Estimates from a network trained on simulations for known or invented materials

1. RuTeSe in P213: ML-r2SCAN+rVV10, quasi-harmonic to first order r²SCAN orientation-averaged coefficient of linear thermal expansion at 300 K 7.4 10⁻⁶/K
2. Mg₃RhAu in Cmcm, #63: ML-r2SCAN, quasi-harmonic to first order r²SCAN orientation-averaged coefficient of linear thermal expansion at 300 K 15.4 10⁻⁶/K
3. Al₂Te₅ in I4/m, #87: ML-r2SCAN+rVV10 average linear thermal expansivity at T = 300 K 12.4 10⁻⁶/K
4. La₄ReMoSN₄ in Immm, #71: ML-r2SCAN, quasi-harmonic to first order r²SCAN orientation-averaged coefficient of linear thermal expansion at 300 K 7.3 10⁻⁶/K
5. BaV₄O₁₁ in P1, #1: ML-r2SCAN, quasi-harmonic to first order r²SCAN orientation-averaged coefficient of linear thermal expansion at 300 K 12.1 10⁻⁶/K
6. Sr₈PuInN₂ in P4/nmm, #129: ML-DFT (r2SCAN) average linear thermal expansivity at T = 300 K 14.6 10⁻⁶/K
7. IrMn7 in Im-3m: ML-r2SCAN, quasi-harmonic to first order r²SCAN orientation-averaged coefficient of linear thermal expansion at 300 K 13.5 10⁻⁶/K
8. ThZrIn₅NiN₆ in C2/m, #12: ML-r2SCAN, quasi-harmonic to first order r²SCAN orientation-averaged coefficient of linear thermal expansion at 300 K 9.0 10⁻⁶/K
9. LaMgSn₆ in P4/mmm, #123: ML-DFT (r2SCAN) average linear thermal expansivity at T = 300 K 21.0 10⁻⁶/K
10. Ba₆In₂Ag₄Pt₃ in C2/m, #12: ML-DFT (r2SCAN) average linear thermal expansivity at T = 300 K 16.8 10⁻⁶/K
11. MgCrO₄ in Cmcm, #63: ML-r2SCAN+U average linear thermal expansivity at T = 300 K 10.8 10⁻⁶/K
12. Sr2CaHgMo4O16 in P-4: ML-DFT (r2SCAN) average linear thermal expansivity at T = 300 K 12.4 10⁻⁶/K
13. Ag₄(SeO₄)Te in P2₁3, #198: ML-DFT (r2SCAN) average linear thermal expansivity at T = 300 K 16.0 10⁻⁶/K
14. Lu₃TaNb₂O₁₂ in C2/c, #15: ML-r2SCAN, quasi-harmonic to first order r²SCAN orientation-averaged coefficient of linear thermal expansion at 300 K 8.8 10⁻⁶/K
15. Sc₄Al₃FeO₁₂ in P1, #1: ML-r2SCAN, quasi-harmonic to first order r²SCAN orientation-averaged coefficient of linear thermal expansion at 300 K 6.7 10⁻⁶/K
16. Nb₃Te₄O₂ in C2/m, #12: ML-r2SCAN+rVV10, quasi-harmonic to first order r²SCAN orientation-averaged coefficient of linear thermal expansion at 300 K 14.3 10⁻⁶/K